compound  space group  theory  conduction-band effective mass [m₀]
Na2AsTe3  P2_1/c  ML-r²SCAN+rVV10  0.52
Tl2GeIFCl2  I4mm  ML-r²SCAN+rVV10  0.34
HfTi3O8  C222  ML-r²SCAN+rVV10  1.34
La5AgS8  Pm  ML-r²SCAN+rVV10  0.85
KNaLa2TiVO8  P4mm  ML-r2SCAN  2.76
BiCd2AlO6  R3  ML-r2SCAN  0.254
Zn5Si2N6  C2/c  ML-r2SCAN  0.265
BeCdI4  P-4m2  ML-r²SCAN+rVV10  0.48
Tl3US4  Cmmm  ML-r²SCAN+rVV10  5.8
Rb2CaZnF6  Fm-3m  ML-r2SCAN  0.52
NaSF5  Pnma  ML-r2SCAN  3.2
NaHfHgF7  P3_121  ML-r2SCAN  0.82
Cu2Pd3O8  C2/m  ML-r²SCAN+U  2.35
BaLi2HfSe4  I222  ML-r²SCAN+rVV10  0.90
SrAg2Se2  P-3m1  ML-r²SCAN+rVV10  0.151
C9H10Cl2N2  P-1  ML-r²SCAN+rVV10  5.3
InRuTaO6  P4_2nm  ML-r2SCAN  6.3
VTeCl3OF4  Cm  ML-r²SCAN+rVV10  11.5
Cu2HgSnTeS3  Cm  ML-HSE06 + spin-orbit coupling  0.097
BaFe2(SO3)4  P2/m  ML-r²SCAN+U  24.2
Na2In2B2TeO10  P2_1/c  ML-r2SCAN  0.49
C4H11ClSi  Pna21  ML-r²SCAN+rVV10  1.12
C3H6MnN4O4  Pca2_1  ML-r²SCAN+rVV10  10.8
FrReF6  R-3m  ML-r2SCAN  16.7
LiZnBeGaS4  Pc  ML-r²SCAN, without spin-orbit coupling, over all directions  0.41
CaAgRuF6  P4_2nm  ML-r2SCAN  30
Ta2O5  Cmcm  ML-r2SCAN  1.14
C19H14Cl2Pt3  P21  ML-r²SCAN+rVV10  3.6
Ba3Sr2Ce5Cu3Ag2S15  P-1  ML-r²SCAN+rVV10  8.8
Se19H15N3O  P-1  ML-r²SCAN+rVV10  1.77
KLi4Np2US8  P-1  ML-r2SCAN  4.2
K4Rb2Na4Li2Zr3O12  C2/m  ML-r2SCAN  0.59